Learned estimates of DFT results for known or invented materials (not first-principles results)

ML-r2SCAN meta-GGA gives crystalline Rh3TiN4 on amorphous ZrO2 (remark: a learned potential made the glass) an unrelaxed Wad of 2.04 J/m2.
ML-r2SCAN meta-GGA predicts that the crystalline NbPd/amorphous hafnium oxide interface, interfacial oxygen 7 nm⁻² (remark: a learned potential made the glass) has an unrelaxed Wad of 3.21 J/m2.
ML-r2SCAN meta-GGA gives Tc3Sn on amorphous HfO2 (remark: a learned potential made the glass) an unrelaxed Wad of 0.82 J/m2.
ML-r2SCAN meta-GGA gives the crystalline W3MoN4/amorphous silica interface (remark: a learned potential made the glass) an unrelaxed Wad of 0.67 J/m2.
ML-r2SCAN meta-GGA predicts that crystalline AlRu on amorphous HfSiO4 with 2 O/nm² between them (remark: a learned potential made the glass) has an unrelaxed Wad of 1.53 J/m2.
ML-r2SCAN meta-GGA predicts that the crystalline trinickel aluminide/amorphous hafnium oxide interface, interfacial oxygen 2 nm⁻² (remark: a learned potential made the glass) has an unrelaxed Wad of 2.50 J/m2.
ML-r2SCAN meta-GGA gives the CdCu/amorphous zirconia interface (remark: a learned potential made the glass) an unrelaxed Wad of 0.57 J/m2.
ML-r2SCAN meta-GGA predicts that crystalline Mo3TiC4 on amorphous HfO2 with 2 O/nm² between them (remark: a learned potential made the glass) has an unrelaxed Wad of 2.97 J/m2.